ML estimates for known or invented materials (not simulated directly).

At the ML-r2SCAN+rVV10 level, the (001) face of LiGa2PSe2 [#119] shows a VBM depth below vacuum of 3.98 eV.

At the ML-r2SCAN level, the (1-10) surface of CsAuI4O12 [P-1] shows a VBM depth below vacuum of 6.93 eV.

According to ML-r2SCAN+rVV10, the (11-20) surface of MgCr2F12 [R-3] has a VBM depth below vacuum of 8.94 eV.

At the ML-r2SCAN level, the (041) face of Mg2Rh2O5 [#55] shows a VBM depth below vacuum of 4.39 eV.